Neural-network predictions for known or invented materials:

When a stack of two B2S2O9 monolayers is calculated with ML-r2SCAN+rVV10 (remark: this method failed a lab check), the separation work is 0.24 J m-2.